Surrogate-model predictions:

Calculations on BaNa₂GeO₄ [P2₁/m] with ML-r2SCAN yield a formation energy per atom of -2.26 eV atom⁻¹. With ML-r²SCAN+U+rVV10, we obtain for MnCaK₂Cs₂Cl₈ [P2₁] (remark: without LO-TO splitting) a highest Γ-point phonon frequency of 284 cm^-1. Calculations on La on Ba's site in Ba2ZnMoO6 [Fm-3m] with ML-HSE06 (remark: further charges may be stable) yield a (+1/0) donor level above the valence band of 3.14 eV. With ML-HSE06, we obtain for hexagonal yttrium(III) hydride [P6₃cm] a high-frequency dielectric constant of 6.78. Calculations on NiAlWSe6 [P1] with ML-r²SCAN+U yield a shear modulus μ of 19.0 GPa. With ML-r²SCAN+rVV10 with HSE06 band edges, we obtain for the hexagonal CdSe(101̄0)/orthorhombic AlTaO₄(010) interface a valence band offset of CdSe with respect to AlTaO₄ of 1.92 eV. Calculations on Bi₁₇Ga₁₅Zr₄As₈ [C2] with ML-r²SCAN+rVV10 yield a formation energy per atom of -0.20 eV atom⁻¹. With ML-r²SCAN+rVV10, we obtain for glassy 74.2SnO₂-19.5Ga₂O₃-6.3Al₂O₃ (mol%) (remark: a learned potential made the glass) a mass density ρm of 6.02 g/cm3. Calculations on the (010) facet of Hf₃Ge₂AsS₁₀ [Pnna] with ML-r2SCAN yield a r²SCAN ΔE_ads(H) of -0.21 eV. Calculations on a Sr₀.₅Ca₀.₅Hf₀.₅Sn₀.₅O₃/KₓNa₁₋ₓTaO₃ (x = 0.5) heterostructure on a (001) GdScO₃ substrate with an ML model of a dielectric-dependent hybrid + spin-orbit coupling (remark: this method failed a lab check) yield a valence band offset of Sr₀.₅Ca₀.₅Hf₀.₅Sn₀.₅O₃ with respect to K₀.₅Na₀.₅TaO₃ of -0.43 eV. Calculations on amorphous Si30Se70 with ML-r²SCAN+rVV10 (remark: a learned potential made the glass) yield a Young's modulus of 12.0 GPa. Calculations on the (201) facet of Sn₂BaO₅ [Pbam] with ML-r2SCAN yield a VBM depth below vacuum of 5.71 eV. Calculations on ScY₃La₈Sb₁₂ [C2] with ML-PBEsol + spin-orbit coupling yield an intrinsic resistivity at 300 K of 47 micro-ohm cm. Calculations on the CuPd(110)–BP(110) (zinc blende type) interface with ML-r²SCAN+rVV10 (remark: this method failed a lab check) yield a reversible work per unit area to separate the interface into two free surfaces of 2.72 J/m2. Calculations on C₁₈H₂₁O₆P [P1̄] with ML-DD-RSH-CAM with spin-orbit coupling yield an estimated Eg of 6.08 eV. Calculations on bilayer InTeBr with ML-r²SCAN+rVV10 (remark: this method failed a lab check) yield an energy per unit area required to separate the layers of 0.203 J/m2. Calculations on the amorphous SiO₂/HfO₂ interface modified by an oxide layer of 75 at.% B and 25 at.% Th on a cation basis with ML-r2SCAN (remark: a learned potential made the glass; this method failed a lab check; the HfO2 is largely crystalline) yield a ΔVth of -0.261 V. With ML-r2SCAN, we obtain for the (101) facet of Rh₇AsP₃ [P4/nmm] an electron work function of 4.75 eV. Calculations on Rh₈Ag₇KS₁₆ [Cm] with ML-r2SCAN yield an average lattice thermal conductivity κL at 300 K without isotope scattering (Boltzmann transport equation, r2SCAN) of 1.77 W/m-K. With ML-r²SCAN+rVV10, we obtain for Au₃CuGa₄Zn₁₂S₂₀ [P1̄] a hole effective mass of 2.04 mₑ. Calculations on Cu-site Ho in CuInO2 [#194] with ML-HSE06 (remark: further charges may be stable; 4f levels left out) yield a (+1/0) donor level above the valence band of 1.64 eV. With an ML model of the study of adsorption in HSE06+D4 (starting from r²SCAN's structures), we obtain for the (100) facet of zinc silicon nitride [Pna2₁] an oxygen adsorption energy E_ads at the HSE06-D4 level of 1.66 eV. Calculations on Ca4Y4AgPdF24 [P-1] with ML-r2SCAN yield a shear modulus μ of 35.0 GPa. Calculations on AlSr₃P₃ [Cmce] (temperature: 300 K) with ML-r²SCAN+rVV10 yield an isotopically pure κph of 2.47 W/m-K.